Estimates, from a fitted model

For each compound: ML-estimated band-gap energy [eV]; ML-estimated formation enthalpy per atom [eV/atom]
Ge4 Si3: 1.0 -0.03
Pb2.94Hf0.06SI3Br (space group P21/m, No. 11): 2.1 -0.67
Hf2N2Se (space group P63/mmc): 2.7 -1.89
Sr2LaSbO6: 4.0 -2.96
Br3 C3 Eu4 N6 Na1: 2.4 -1.28
La3 Lu1 S6: 2.1 -2.42
Ge2 Rb2 Se6 Zn1: 2.2 -0.82
Co2 Mo2 S11 Tb2: 1.1 -1.08
Ag2 Eu1 Ge1 Te4: 1.1 -0.58
PbTe0.45Se0.07S0.28O0.2: 0.59 -0.55
RbLiN2O6: 4.2 -1.02
Hg1 K1 P1 Se4: 2.4 -0.55
Ga0.5Fe1.5O3: 2.2 -1.82
CeWBr0.97O4F0.03: 2.8 -2.80
Y2S2.26Se0.74: 2.7 -2.37
Si0.8Sn0.2: 0.79 0.02
Ge1 Na2 S6 Yb2: 2.5 -1.57
Mo2 O8 Se1 Zn1: 3.2 -1.68
K1 Li1 O1: 4.0 -1.64
Ag1 Se7 Si1 Y3: 2.1 -1.50
Li9.2Na0.8N3Br: 2.6 -0.63
HfS1.44Se0.56: 1.7 -1.70
Zn0.98Ga0.02S: 3.6 -1.05
Na1 O6 P1 Sn2: 3.5 -2.11